antimony trioxide in P2<sub>1</sub>/m, No. 11 by ML-hybrid DFT (HSE06) → electronic polarisability 10.8 Å³ per formula unit